Output of a DFT surrogate for possibly hypothetical materials:

When In0.5Al0.5As/In0.5Ga0.5Sb on GaSb(110) is calculated with ML-HSE06+SOC, the predicted band gap E_g of the second layer is 0.325 eV.

When the InxGa1−xAs (x = 0.625)/In0.3125Al0.6875As0.5Sb0.5 heterojunction, pseudomorphic on GaAs(110) is calculated with ML-HSE06+SOC, the predicted band gap E_g of the second layer is 0.83 eV.

When In0.375Ga0.625As/In0.875Ga0.125P on GaAs(001) is calculated with ML-HSE06+SOC, the predicted band gap E_g of the second layer is 1.49 eV.

When the In0.125Ga0.875As0.75P0.25/MgS1−xSex (x = 0.3125) heterojunction, pseudomorphic on GaAs(001) is calculated with ML-HSE06+SOC, the predicted band gap E_g of the second layer is 3.90 eV.

When the In0.125Ga0.875As0.5Sb0.5/InAs heterojunction, pseudomorphic on InAs(001) is calculated with ML-HSE06+SOC, the predicted band gap E_g of the second layer is 0.292 eV.

When the InP/HgxCd1−xS (x = 0.5625) heterojunction, pseudomorphic on InP(001) is calculated with ML-HSE06+SOC, the predicted band gap E_g of the second layer is 1.04 eV.

When the In0.375Al0.125Ga0.5As0.9375P0.0625/Zn0.5625Mg0.4375S0.4375Te0.5625 heterojunction, pseudomorphic on ZnTe(001) is calculated with ML-HSE06+SOC, the predicted band gap E_g of the second layer is 2.15 eV.

When the AlAs/In0.125Al0.875As0.8125Sb0.1875 heterojunction, pseudomorphic on GaSb(001) is calculated with ML-HSE06+SOC, the predicted band gap E_g of the second layer is 1.22 eV.

When In0.4375Al0.5625As/Al0.25Ga0.75As0.625Sb0.375 on InP(001) is calculated with ML-HSE06+SOC, the predicted band gap E_g of the second layer is 1.00 eV.

When the Hg0.3125Zn0.1875Mg0.5S0.4375Se0.3125Te0.25/GaSb heterojunction, pseudomorphic on InP(110) is calculated with ML-HSE06+SOC, the predicted band gap E_g of the second layer is 0.593 eV.

We ran ML-HSE06+SOC on the AlxGa1−xP (x = 0.3125)/GaN heterojunction, pseudomorphic on GaN(10−10) and found that its predicted band gap E_g of the second layer is 2.86 eV.

When the InxGa1−xAs (x = 0.25)/AlAs1−xPx (x = 0.375) heterojunction, pseudomorphic on GaAs(001) is calculated with ML-HSE06+SOC, the predicted band gap E_g of the second layer is 1.92 eV.

When the InxGa1−xSb (x = 0.375)/CdxMg1−xS (x = 0.5) heterojunction, pseudomorphic on InP(001) is calculated with ML-HSE06+SOC, the predicted band gap E_g of the second layer is 2.96 eV.

When the ZnS1−xSex (x = 0.75)/Si1−xGex (x = 0.4375) heterojunction, pseudomorphic on Ge(001) is calculated with ML-HSE06+SOC, the predicted band gap E_g of the second layer is 0.75 eV.

We ran ML-HSE06+SOC on the InxGa1−xAs (x = 0.875)/Al0.625Ga0.375As0.6875Sb0.3125 heterojunction, pseudomorphic on GaSb(001) and found that its predicted band gap E_g of the second layer is 0.94 eV.

We ran ML-HSE06+SOC on the ZnO/AlxGa1−xN (x = 0.9375) heterojunction, pseudomorphic on GaN(0001) and found that its predicted band gap E_g of the second layer is 4.63 eV.

When the Hg0.125Mg0.875Se0.25Te0.75/CdTe heterojunction, pseudomorphic on CdTe(110) is calculated with ML-HSE06+SOC, the predicted band gap E_g of the second layer is 1.27 eV.

We ran ML-HSE06+SOC on the InAs/Zn0.75Cd0.25S0.5Te0.5 heterojunction, pseudomorphic on InP(001) and found that its predicted band gap E_g of the second layer is 1.86 eV.

When the GaAs1−xPx (x = 0.5625)/InxAl1−xP (x = 0.5625) heterojunction, pseudomorphic on In0.6875Al0.3125P(001) is calculated with ML-HSE06+SOC, the predicted band gap E_g of the second layer is 2.10 eV.

When the GaAs1−xSbx (x = 0.9375)/ZnSe heterojunction, pseudomorphic on Ge(110) is calculated with ML-HSE06+SOC, the predicted band gap E_g of the second layer is 2.34 eV.

We ran ML-HSE06+SOC on Al0.5625Ga0.4375As0.3125P0.6875/AlAs0.75P0.125Sb0.125 on GaAs(001) and found that its predicted band gap E_g of the second layer is 1.65 eV.

We ran ML-HSE06+SOC on the ZnxCd1−xSe (x = 0.375)/CdxMg1−xSe (x = 0.5625) heterojunction, pseudomorphic on InAs0.9375Sb0.0625(110) and found that its predicted band gap E_g of the second layer is 2.12 eV.

When the AlAs1−xSbx (x = 0.9375)/In0.0625Al0.5Ga0.4375Sb heterojunction, pseudomorphic on In0.75Ga0.25As(001) is calculated with ML-HSE06+SOC, the predicted band gap E_g of the second layer is 1.04 eV.

When the InxAl1−xSb (x = 0.1875)/InxAl1−xAs (x = 0.9375) heterojunction, pseudomorphic on InAs(001) is calculated with ML-HSE06+SOC, the predicted band gap E_g of the second layer is 0.401 eV.

When the In0.5625Al0.4375As0.3125Sb0.6875/In0.0625Al0.8125Ga0.125Sb heterojunction, pseudomorphic on GaSb(001) is calculated with ML-HSE06+SOC, the predicted band gap E_g of the second layer is 1.34 eV.

We ran ML-HSE06+SOC on GaN/In0.3125Al0.25Ga0.4375N on GaN(0001) and found that its predicted band gap E_g of the second layer is 2.54 eV.

We ran ML-HSE06+SOC on the In0.375Al0.625As0.625P0.375/HgxCd1−xSe (x = 0.6875) heterojunction, pseudomorphic on Zn0.375Cd0.625Se(001) and found that its predicted band gap E_g of the second layer is 0.246 eV.

We ran ML-HSE06+SOC on InAs/In0.5625Ga0.4375As0.3125P0.6875 on GaSb(001) and found that its predicted band gap E_g of the second layer is 0.543 eV.

When the In0.4375Ga0.5625As0.25Sb0.75/InAs heterojunction, pseudomorphic on InP(110) is calculated with ML-HSE06+SOC, the predicted band gap E_g of the second layer is 0.354 eV.

When the Ge1−xSnx (x = 0.125)/Si1−xGex (x = 0.125) heterojunction, pseudomorphic on Si(001) is calculated with ML-HSE06+SOC, the predicted band gap E_g of the second layer is 1.01 eV.

We ran ML-HSE06+SOC on the InxGa1−xAs (x = 0.5625)/AlxGa1−xSb (x = 0.125) heterojunction, pseudomorphic on In0.375Al0.625As(001) and found that its predicted band gap E_g of the second layer is 0.70 eV.

When Ge/Al0.6875Ga0.3125As on Si0.5Ge0.5(001) is calculated with ML-HSE06+SOC, the predicted band gap E_g of the second layer is 1.76 eV.